Surrogate-model predictions (not simulated directly):

Hf4Ta3Nb3ZnGe4C8 [C2] | ML-r²SCAN | shear modulus μ 121 GPa
YNi3Li2 [Cmmm] | ML-r²SCAN | shear modulus μ 37.8 GPa
La16Zr3Pd5 [R3m] | ML-r²SCAN | shear modulus μ 14.1 GPa
NaY2CsTe4 [P2/m] | ML-r2SCAN+rVV10 | shear modulus μ 19.8 GPa
MgTi7V3N12 [I4/mmm] | ML-r²SCAN | shear modulus μ 198 GPa
Hg4SiO4 [C2/m] | ML-r²SCAN | shear modulus μ 16.5 GPa
Sr2PaP3 [C2/m] | ML-r²SCAN | shear modulus μ 41.8 GPa
HfCaGa2Co2 [P63/mmc] | ML-r²SCAN | shear modulus μ 44.7 GPa
Zn2MoCu [Fm-3m] | ML-r2SCAN+rVV10 | shear modulus μ 65 GPa
CsLiHfTe3 [P21/m] | ML-r²SCAN | shear modulus μ 12.4 GPa
ZrRh2Bi3 [P4/mmm] | ML-r²SCAN | shear modulus μ 23.2 GPa
Mn2O(PO4) [Pnnm] | ML-r2SCAN+U | shear modulus μ 47.0 GPa